Estimates for ideal, clean interfaces

Fd-3m C(111)/Fmmm Rb2P3(111) interface
functional: ML-predicted r2SCAN+rVV10
work of separation per unit area: 1.34 J/m^2

I4/mmm Mn2Au(110) on I4/mcm CoSn2(100)
functional: ML-predicted r2SCAN+rVV10
work of separation per unit area: 1.72 J/m^2

Pm-3m HoHg(111)/P6/mmm MgB2(10-11) interface
functional: ML-predicted r2SCAN+rVV10
work of separation per unit area: 2.27 J/m^2

P63/mmc Sr(0001)/P63/m Nb3Te4(10-10) interface
functional: ML-predicted r2SCAN+rVV10
work of separation per unit area: 1.25 J/m^2

Fm-3m Al(110)/I4/m Hf5Te4(110) interface
functional: ML-predicted r2SCAN+rVV10
work of separation per unit area: 1.05 J/m^2

Pnma Nb2C(100)/Pm-3m Ca3SnO(100) interface
functional: ML-predicted r2SCAN+rVV10
remark: this method failed a lab check: work of separation
work of separation per unit area: 1.71 J/m^2

P-3m1 Nd2O2Se(0001)/P-31m PbSb2O6(11-20) interface
functional: ML-predicted r2SCAN+rVV10
work of separation per unit area: 1.53 J/m^2

P6222 NbGe2(0001)/Fm-3m Au(111) interface
functional: ML-predicted r2SCAN+rVV10
work of separation per unit area: 2.46 J/m^2

Im-3m Ta(100)/F-43m ScPtSb(100) interface
functional: ML-predicted r2SCAN+rVV10
remark: this method failed a lab check: work of separation
work of separation per unit area: 2.95 J/m^2

Fm-3m Co(110)/C2/c SrAl4O7(110) interface
functional: ML-predicted r2SCAN+rVV10
remark: this method failed a lab check: work of separation
work of separation per unit area: 1.31 J/m^2

P-3m1 PtTe2(0001)/Fm-3m Cs2TeBr6(111) interface
functional: ML-predicted r2SCAN+rVV10
remark: this method failed a lab check: work of separation
work of separation per unit area: 0.27 J/m^2

P4/mmm Sr2Nb5O9(001)/P4/nmm AgLaOS(001) interface
functional: ML-predicted r2SCAN+rVV10
remark: this method failed a lab check: work of separation
work of separation per unit area: 1.47 J/m^2

I4/m Ti5Se4(110)/Pnma Sr2Si(100) interface
functional: ML-predicted r2SCAN+rVV10
remark: this method failed a lab check: work of separation
work of separation per unit area: 0.87 J/m^2

I4/mcm CuAl2(211) on P63/mmc Zn(0001)
functional: ML-predicted r2SCAN+rVV10
work of separation per unit area: 1.66 J/m^2

P42/mnm TiO2(101)/R3m Sb2TeSe2(0001) interface
functional: ML-predicted r2SCAN+rVV10
work of separation per unit area: 0.29 J/m^2

P63/mmc Hf(0001) on C2/c SnNb2O6(100)
functional: ML-predicted r2SCAN+rVV10
remark: this method failed a lab check: work of separation
work of separation per unit area: 2.04 J/m^2

Ag(001)–rock salt-type LiCl(001) interface
functional: ML-predicted r2SCAN+rVV10
remark: this method failed a lab check: a work of adhesion's change between two substrates
interface separation energy: 0.38 J/m^2

Fm-3m LiCl(100)/I222 Ag2BaSnS4(001) interface
functional: ML-predicted r2SCAN+rVV10
work of separation per unit area: 0.31 J/m^2

P6/mmm YB2(11-20)/I4/mmm ZrAl3(001) interface
functional: ML-predicted r2SCAN+rVV10
work of separation per unit area: 2.6 J/m^2

P-62m Pd2Si(0001) on R-3m Bi3Se4(0001)
functional: ML-predicted r2SCAN+rVV10
work of separation per unit area: 1.2 J/m^2

Im-3m Ra(110) on I41/a BaWO4(112)
functional: ML-predicted r2SCAN+rVV10
remark: this method failed a lab check: work of separation
work of separation per unit area: 0.64 J/m^2

W(110) on NbSi2(11−21) (C40 structure)
functional: ML-predicted r2SCAN+rVV10
remark: this method has passed no lab check, and failed one on pairs that react
interface separation energy: 4.62 J/m^2

I4/mmm HfH2(112)/P42/mnm SnO2(110) interface
functional: ML-predicted r2SCAN+rVV10
remark: this method failed a lab check: work of separation
work of separation per unit area: 2.48 J/m^2

P6/mmm LaGa2(0001)/R-3 MgTiO3(0001) interface
functional: ML-predicted r2SCAN+rVV10
remark: this method failed a lab check: work of separation
work of separation per unit area: 2.02 J/m^2

P-3m1 ZrSe2(0001) on Fd-3m Ag2MoO4(111)
functional: ML-predicted r2SCAN+rVV10
work of separation per unit area: 0.51 J/m^2

Pm-3m TmIn3(100) on I4/mcm W2B(101)
functional: ML-predicted r2SCAN+rVV10
work of separation per unit area: 3.24 J/m^2

Fm-3m Al(111)/P-3m1 Sc2C(0001) interface
functional: ML-predicted r2SCAN+rVV10
work of separation per unit area: 2.62 J/m^2

Cmcm BaPd(010) on F-43m AlSb(110)
functional: ML-predicted r2SCAN+rVV10
remark: this method failed a lab check: work of separation
work of separation per unit area: 1.01 J/m^2

Im-3m W(110)/I41/amd ThCl4(101) interface
functional: ML-predicted r2SCAN+rVV10
remark: this method failed a lab check: work of separation
work of separation per unit area: 0.7 J/m^2

P63/mmc AuSn(10-11)/P212121 Ag2SiO3(001) interface
functional: ML-predicted r2SCAN+rVV10
remark: this method failed a lab check: work of separation
work of separation per unit area: 1.64 J/m^2

R-3m PdCoO2(0001)/Pnma Ni2Ge(100) interface
functional: ML-predicted r2SCAN+rVV10
work of separation per unit area: 4.12 J/m^2

P-421m BaSe3(101)/F-43m InP(111)B interface
functional: ML-predicted r2SCAN+rVV10
work of separation per unit area: 0.95 J/m^2